# Approximate values from a learned model for real and hypothetical materials (not first-principles results)

Q: What does ML-r2SCAN give for Mg3Ti in contact with a-HfSiO4 (remark: a learned potential made the glass; this method failed a lab check)?
A: The effective work function is 3.68 eV.